{"compound": "MgIn2ZrO6", "space_group": "R3, No. 146", "method": "ML-HSE06", "estimated band gap [eV]": 4.41}